Machine-learning estimates, not calculations

Crystal	Symmetry	Case	Functional	Remark	Result
o-HfO2	Pca2_1, #29	pair made of tungsten incorporated on the hafnium sublattice and an interstitial lithium atom	surrogate HSE06	shallow levels aren't counted	transition level above valence band (+2/+1) 3.34 eV
ordered Hf0.5Zr0.5O2	Pc, #7	pair made of arsenic incorporated on the zirconium sublattice and an interstitial hydrogen atom, ordered alloy	ML-predicted HSE06	shallow levels aren't counted	transition level above valence band (0/-1) 4.49 eV
monoclinic Ga2O3	-	pair made of aluminum incorporated on the gallium sublattice and nitrogen incorporated on the oxygen sublattice	surrogate HSE06	shallow levels aren't counted	transition level above valence band (+4/+3) 0.83 eV
diamond-cubic Ge	-	pair made of a substitutional zinc dopant and an interstitial vanadium atom	ML-predicted HSE06	shallow levels aren't counted	transition level above valence band (+1/0) 0.08 eV